Ti<sub>2</sub>ON<sub>2</sub> (Cmc2<sub>1</sub>, No. 36), antisite nitrogen on the oxygen sublattice (N<sub>O</sub>)
functional: ML-DFT-HSE06
remark: further charges may be stable
transition level below conduction band (0/-1): 1.94 eV

ordered Cd<sub>0.5</sub>Zn<sub>0.5</sub>Te (P-4m2, No. 115), selenium-for-tellurium substitution (Se<sub>Te</sub>)
functional: ML-DFT-HSE06
remark: further charges may be stable
transition level below conduction band (0/-1): 0.01 eV

AgInS2 (R-3m), Ag on In's site
functional: ML-r2SCAN with HSE06 band edges
remark: further charges may be stable
transition level below conduction band (0/-1): 0.66 eV

Tl2Pb2Ge2O7 (P-3m1), W on Tl's site
functional: ML-r2SCAN with HSE06 band edges
remark: further charges may be stable
transition level below conduction band (0/-1): 0.58 eV

Ba<sub>2</sub>LaBiO<sub>6</sub> (C2/m, No. 12), nitrogen-for-oxygen substitution (N<sub>O</sub>)
functional: ML-DFT-HSE06
remark: further charges may be stable
transition level below conduction band (0/-1): 1.46 eV

Bi<sub>6</sub>SeO<sub>12</sub> (R-3, No. 148), tin-for-bismuth substitution (Sn<sub>Bi</sub>)
functional: ML-DFT-HSE06
remark: further charges may be stable
transition level below conduction band (0/-1): 0.79 eV

Zn2As2O7 (C2/c), P on O's site
functional: ML-r2SCAN with HSE06 band edges
remark: further charges may be stable
transition level below conduction band (0/-1): 1.54 eV

ordered Mg<sub>0.5</sub>Zn<sub>0.5</sub>SnAs<sub>2</sub> (I-4, No. 82), carbon-for-arsenic substitution (C<sub>As</sub>)
functional: ML-DD-RSH-CAM
remark: further charges may be stable
transition level below conduction band (0/-1): 1.02 eV